Estimates, from a fitted model

ML-estimated bulk modulus B [GPa]
lutetium gallium germanide (Lu4GaGe12): 84
S2O5: 9.2
Ti3Sn8Se4O24: 87
palladium germanide (PdGe4): 103
BaAl2Si2H4O10: 78
Cu(GaO2)2: 181
intermetallic Zr1.6Ni2Ga1.4: 145
CuBiClO: 58